Task: estimate the ML-PBEsol+SOC result for ThCo2 [#191].
Answer: resistivity at 300 K 47 μΩ cm

Q: What does ML-r2SCAN give for NbTc2 [P63/mmc]?
A: The resistivity at 300 K is 142 μΩ cm.